Calculated results with some random noise added

Within approximate HSE06, substitutional Mg on the In site next to an O vacancy (Mg(In)–V(O)) in c-In₂O₃ is found to have an association energy (> 0 is attractive) for EF at the CBM of 0.78 eV. Ta migration by the interstitial mechanism in YOF [R-3m] (rhombohedral, charge +2, unpaired electrons: 1) was studied in approximate r2SCAN (remark: In r2SCAN the search met a form with two or more host atoms on other elements' sites, 2.2 eV under the path's top), where its ΔEm for migration in the (0 0 1) plane equals 4.24 eV. Substitutional Nb on the Hf site next to a F interstitial (Nb(Hf)–Fᵢ) in baddeleyite-type HfO₂ was studied in approximate HSE06 (remark: Nb_Hf–F_i can rearrange into a lower defect), where its (-/2-) charge transition level above the VBM equals 4.03 eV. Within approximate HSE06, substitutional Cl on the O site next to substitutional Zn on the Ga site (Cl(O)–Zn(Ga)) in β-Ga₂O₃ [C2/m] is found to have an association energy (> 0 is attractive) for EF at the CBM of 1.11 eV. Within approximate HSE06, Bi on Si's site next to interstitial N in diamond cubic Si [Fd-3m] is found to have an association energy (> 0 is attractive) for neutral defects of 1.5 eV. Within approximate HSE06, substitutional Li on the Ga site next to substitutional O on the N site (Li(Ga)–O(N)) in alpha-GaN is found to have an association energy (> 0 is attractive) for Li(Ga)²⁻ + O(N)⁺ ⇌ (Li(Ga)-O(N))⁻ of 1.52 eV. Substitutional O on the F site next to a F vacancy (O(F)–V(F)) in fluorite CaF₂ was studied in approximate HSE06, where its association energy (> 0 is attractive) for O(F)⁰ + V(F)⁺ ⇌ (O(F)-V(F))⁺ equals -0.1 eV. Within approximate HSE06, substitutional P on the Si site next to a Zr vacancy (P(Si)–V(Zr)) in zircon (ZrSiO₄) (remark: the host may rearrange around P_Si–v_Zr(+2); a lower state of P_Si–v_Zr(+2) may be missing; the host may rearrange around P_Si–v_Zr(+1); P_Si–v_Zr can rearrange into a lower defect) is found to have a (2+/+) charge transition level above the VBM of 0.46 eV. A Si vacancy next to an O interstitial (V(Si)–Oᵢ) in 4H-SiC was studied in approximate HSE06 (remark: v_Si–O_i can rearrange into a lower defect; v_Si can rearrange into a lower defect), where its association energy (> 0 is attractive) for V(Si)⁻ + Oᵢ⁰ ⇌ (V(Si)-Oᵢ)⁻ equals 2.44 eV. Within approximate HSE06, migration of the Au interstitial in orthorhombic YF₃ [Pnma] (charge state +3) is found to have a 3D migration barrier of 1.79 eV. La on Al's site next to Ti on Al's site in alpha-Al2O3 [R-3c] was studied in approximate HSE06, where its (+/0) charge transition level above the VBM equals 4.11 eV. Within approximate HSE06, substitutional Ga on the Al site next to substitutional Ge on the Al site (Ga(Al)–Ge(Al)) in wurtzite AlN [P6₃mc] is found to have an association energy (> 0 is attractive) for neutral defects of 0.37 eV. Substitutional N on the O site next to a F interstitial (N(O)–Fᵢ) in quartz (SiO₂) [P3₂21] was studied in approximate HSE06 (remark: N_O–F_i can rearrange into a lower defect), where its (-/2-) charge transition level above the VBM equals 5.03 eV. Within approximate r2SCAN, Y migration by the vacancy mechanism in TiO2 [P42/mnm] (rutile, on Ti's site, paired with a vacancy of Ti, charge -5) (remark: The guest and the vacancy have formal charges of one sign, so they may repel, and be kept together only by the definition) is found to have an energy barrier for migration along [0 0 1] of 2.54 eV. Within approximate HSE06, La on Sr's site next to La on Sr's site in tetragonal SrTiO3 [I4/mcm] (remark: sensitive to the host's soft mode; the perfect host can distort, which the reference lacks) is found to have an association energy (> 0 is attractive) for neutral defects of -0.36 eV. Within approximate HSE06, Si on Zr's site next to a vacancy of O in monoclinic ZrO2 [P21/c] is found to have an association energy (> 0 is attractive) for neutral defects of 0.21 eV. Substitutional Be on the B site next to substitutional Si on the B site (Be(B)–Si(B)) in zinc-blende BAs was studied in approximate HSE06, where its association energy (> 0 is attractive) for Be(B)⁻ + Si(B)⁺ ⇌ (Be(B)-Si(B))⁰ equals 0.14 eV. Sn on In's site next to Sn on In's site in InGaZnO4 [P2/m] (an ordered alloy) was studied in approximate HSE06, where its association energy (> 0 is attractive) for EF at midgap equals -0.45 eV. Substitutional Si on the B site next to a H interstitial (Si(B)–Hᵢ) in BN [F4̄3m] was studied in approximate HSE06, where its association energy (> 0 is attractive) for neutral defects equals 4.05 eV. Within approximate r2SCAN, vacancy-mediated vanadium diffusion on the Co sublattice in fluorite-type CoSi₂ [Fm3̄m] (remark: The search reached its limit of time before it had tried every likely hop, so a lower path is likelier than usual) is found to have a 3D migration barrier of 2.77 eV. Substitutional Mg on the Ga site next to substitutional Zn on the Ga site (Mg(Ga)–Zn(Ga)) in zinc-blende GaAs [F4̄3m] was studied in approximate HSE06 (remark: Mg_Ga–Zn_Ga(-1) may not be converged), where its (-/2-) charge transition level above the VBM equals 0.35 eV. Within approximate HSE06, Y on La's site next to a vacancy of O in hexagonal La2O3 [P-3m1] is found to have an association energy (> 0 is attractive) for Y(La)⁰ + V(O)⁺ ⇌ (Y(La)-V(O))⁺ of -0.02 eV. P on Ge's site next to P on Ge's site in α-quartz GeO2 [P3121] was studied in approximate HSE06 (remark: the host may rearrange around P_Ge–P_Ge(0); the host may rearrange around P_Ge(-1)), where its association energy (> 0 is attractive) for EF at the CBM equals 0.75 eV. A substitutional O impurity next to a substitutional P impurity (O(C)–P(C)) in diamond (C) was studied in approximate HSE06, where its association energy (> 0 is attractive) for O(C)⁺ + P(C)⁺ ⇌ (O(C)-P(C))²⁺ equals -0.24 eV. Within approximate HSE06, Ti on Hf's site next to a vacancy of O in HfSiO4 [I41/amd] is found to have an association energy (> 0 is attractive) for Ti(Hf)²⁻ + V(O)⁰ ⇌ (Ti(Hf)-V(O))²⁻ of 0.81 eV. Within approximate HSE06, substitutional C on the Si site next to substitutional O on the N site (C(Si)–O(N)) in β-Si₃N₄ [P6₃/m] is found to have an acceptor ionization energy (0/-) of 4.08 eV. Within approximate r2SCAN, vanadium migration by the interstitial mechanism in Y3Al5O12 [Ia-3d] (garnet, charge +2, unpaired electrons: 3) is found to have a 3D migration barrier of 0.96 eV. Sb migration by the interstitial mechanism in SnO [P4/nmm] (tetragonal, charge +1) was studied in approximate r2SCAN, where its ΔEm for migration in the (0 0 1) plane equals 0.11 eV. Within approximate HSE06, substitutional Sr on the La site next to substitutional Sr on the La site (Sr(La)–Sr(La)) in rhombohedral LaAlO₃ (remark: the host may rearrange around Sr_La–Sr_La(+1)) is found to have a (+/0) charge transition level above the VBM of 0.08 eV. Within approximate r2SCAN, Cl migration by the interstitial mechanism in WS2 [P63/mmc] (bulk 2H, charge +1) is found to have a ΔEm for migration in the (0 0 1) plane of 0.28 eV.